These calculated values have been blurred a little, so none is exact

crystal	symmetry	system	theory	remark	complex binding energy for EF at midgap (isolated defects minus complex) [eV]
monoclinic HfO2	P21/c	In on Hf's site next to interstitial F	approximate HSE06 hybrid DFT	In_Hf–F_i can rearrange into a lower defect; F_i can rearrange into a lower defect	0.38